Formula, Space group, System, Functional, Work function [eV]
Eu3AsTe2, Cmc21, (310) surface, ML-r²SCAN, 3.26